Surrogate-model predictions

ML-predicted HSE06 run on baddeleyite-type HfO₂, F-Cu pair (Fᵢ–Cu(Hf)) finished: association energy for Fermi level at the host's own trapped hole's level (energy released on pairing) = 0.49 eV
ML-estimated HSE06 run on alpha-Al₂O₃ [R-3c, No. 167], S-La pair (SO–LaAl) (remark: shallow levels aren't counted) finished: (0/+) charge transition level above the VBM = 2.14 eV
estimated HSE06 run on β-Si₃N₄ [P6₃/m, No. 176], Nb-K pair (NbSi–KSi) finished: association energy for K(Si)′ + Nb(Si)• ⇌ (K(Si)–Nb(Si))× (energy released on pairing) = 1.51 eV
surrogate r2SCAN run on 4H-SiC, Vac(Si)-mediated Ca(Si) diffusion, 2+ charge state finished: migration barrier = 4.85 eV
surrogate HSE06 run on monoclinic Ga₂O₃, Na-N pair (NaGa–NO) finished: association energy for neutral pair from neutral constituents (energy released on pairing) = 2.22 eV
surrogate HSE06 run on sphalerite (ZnS), H-C pair (Hᵢ–C(S)) (remark: shallow levels aren't counted) finished: (0/+) charge transition level above the VBM = 0.4 eV
estimated HSE06 run on monoclinic ZrO₂ [P2₁/c, No. 14], Si-Se pair (SiZr–SeO) (remark: shallow levels aren't counted) finished: (0/2+) charge transition level below the CBM = 3.41 eV
estimated HSE06 run on HfZrO4 [Pc], P on Zr's site next to interstitial H, an ordered alloy finished: association energy for neutral pair from neutral constituents (energy released on pairing) = 3.65 eV
estimated HSE06 run on wurtzite ZnO, P-Al pair (PO–AlZn) (remark: shallow levels aren't counted) finished: (0/+) charge transition level above the VBM = 0.82 eV
ML-estimated HSE06 run on cubic C [Fd-3m, No. 227], Na-Ge pair (Naᵢ–Ge(C)) finished: association energy for neutral pair from neutral constituents (energy released on pairing) = -0.12 eV
estimated HSE06 run on alpha-quartz SiO2 [P3221], interstitial Na next to interstitial Na finished: association energy for EF at the CBM (energy released on pairing) = 0.22 eV
ML-estimated HSE06 run on TiO2 [I41/amd], W migration by the interstitial mechanism, anatase, charge +2 finished: migration barrier = 1.91 eV
surrogate HSE06 run on wurtzite GaN [P6₃mc, No. 186], Cr-Ti pair (Crᵢ–Ti(Ga)) finished: association energy for Ti(Ga)• + Crᵢ× ⇌ (Ti(Ga)–Crᵢ)• (energy released on pairing) = 0.74 eV
estimated r2SCAN run on ordered zinc-blende Si₀.₅Ge₀.₅, diffusion of interstitial Ta, 2+ charge state finished: migration barrier = 2.21 eV
ML-HSE06 run on wurtzite BeO [P6₃mc, No. 186], Zr-S pair (ZrBe–SO) finished: association energy for neutral pair from neutral constituents (energy released on pairing) = 1.06 eV
estimated r2SCAN run on BN [F-43m], Re migration by the vacancy mechanism, zinc-blende, on B's site, paired with a vacancy of B, charge -1 finished: migration barrier = 3.99 eV
ML-HSE06 run on wurtzite AlN [P63mc], vacancy of Al next to interstitial Mn (remark: shallow levels aren't counted) finished: (+/2+) charge transition level above the VBM = 1.45 eV
ML-estimated HSE06 run on diamond cubic Si [Fd-3m, No. 227], Na-S pair (Naᵢ–S(Si)) finished: association energy for neutral pair from neutral constituents (energy released on pairing) = 0.78 eV
ML-HSE06 run on zinc-blende ZnSe [F-43m], S on Se's site next to interstitial Cl (remark: shallow levels aren't counted) finished: (0/+) charge transition level above the VBM = 0.76 eV
surrogate HSE06 run on alpha-Ge, Te-S pair (TeGe–SGe) finished: association energy for neutral pair from neutral constituents (energy released on pairing) = 1.67 eV
ML-predicted r2SCAN run on fluorite-type CaF₂, Vac(Ca)-mediated Nb(Ca) diffusion, neutral charge state finished: migration barrier = 3 eV